Estimates, from a fitted model

Columns: ML-estimated highest zone-center phonon frequency [cm-1]; ML-estimated linear thermal expansion coefficient [ppm/°C]; ML-estimated volume per atom [Å^3]; ML-estimated melting point [K]; ML-estimated Debye temperature θ_D [kelvin]
Cu1.86Ni0.14O, 620, 2.0, 12.59, 1500, 201
ordered Cs1.5Na0.5MoSe4, 360, 31.4, 34.3, 920, 129
BiIrO3, 630, 7.3, 12.60, 1500, 324
CeScAl3Bi5O15, 800, 6.6, 13.22, 1500, 353
H15N16, 3300, 41.7, 9.12, 260, 295
EuBi2, 110, 17.6, 31.8, 1100, 140
FeZnH4Cl6N, 1700, 22.0, 17.33, 500, 240
ZnCuPdSe4, 250, 12.2, 20.9, 950, 216
Cs2CrBr4O2, 780, 33.9, 31.2, 700, 117
tetragonal AgSe2 (I4/mmm, tetragonal), 230, 15.8, 22.7, 810, 186
Fe(BrO3)3, 890, 23.3, 14.77, 580, 266
I2SO4F4, 1200, 30.7, 16.37, 370, 171
Mg2SnSePt4S7, 390, 8.8, 19.89, 1300, 253
Sm3As3O14, 890, 6.7, 13.53, 1700, 424
Sc6Sr4Se13, 280, 13.3, 25.0, 1700, 267
ErRh3C, 520, 8.7, 13.93, 1800, 342
CuSe2I, 220, 15.2, 27.4, 700, 170
Sr2Fe0.13Ni0.87Te0.91O6, 750, 11.0, 12.33, 1800, 397
Sm2MnZnS6, 380, 13.0, 20.6, 1400, 286
PrZnO3, 630, 11.2, 12.19, 1700, 401
Nd4O27Y6Zr6, 760, 9.1, 13.72, 2500, 502
Bi1.1Sb0.9Te3, 150, 15.6, 32.8, 860, 163
LiAuSb2, 250, 18.4, 22.4, 790, 189
Rb2Li3GaO4, 710, 21.1, 13.64, 1300, 385